According to ML-DD-r2SCANH with spin-orbit coupling, GaSi6B3P12 in I-42m has a predicted electronic band gap of 1.18 eV.
At the ML-r2SCAN with HSE06's shift level, amorphous Al55Mg26Zn19 oxide (remark: a learned potential made the glass; this method failed a lab check) shows a predicted Tauc gap of 4.23 eV.
At the ML-r2SCAN and r2SCAN+rVV10 level, C12H16CuN4O4 in P21/c shows a static dielectric constant ε0 of 4.09.
At the ML-r2SCAN+rVV10 with HSE06 band edges level, interstitial Pt in tetragonal MgHgZn₂Se₄ in I4̄2m, No. 121 (remark: further charges may be stable) shows a trap level Et − Ev (0/+) of 0.75 eV.
At the ML-r2SCAN level, ZrSi deposited on ZnS(001) shows a γ_int of -0.04 J/m2.
According to ML-r2SCAN with hybrid band edges, a-Yb₀.₆Y₀.₄O₁.₅/4H-SiC (remark: a learned potential made the glass; this method failed a lab check) has a conduction band step from the semiconductor to the insulator of 0.12 eV.
According to ML-r2SCAN, monoclinic Ba₂YNpO₆ in C2/m, No. 12 has a me* of 16.2 mₑ.
According to ML-r2SCAN, the (0 1 0) surface of triclinic Na₄AlSi₇ON₁₁ in P1, No. 1 has an ionisation energy of 4.37 eV.
According to ML-r2SCAN, trigonal TaNbMn₄ in P3̄m1, No. 164 has a Drude plasma frequency of 1.62 eV.
According to ML-r2SCAN with HSE06 band edges, F on O's site in Cu3POSe3 in Cm (in the growth that favours it most) (remark: further charges may be stable) has an E_form (EF at midgap) of 0.79 eV.
At the ML-HSE06 on a learned potential's paths level, Mg migration by the vacancy mechanism in MgHfO3 in Pnma (charge: 2, path: the easiest) shows an activation energy for migration of 2.51 eV.
At the ML model of a learned potential level, amorphous Sb17N59Te24 shows a mass density of 4.79 g/cm3.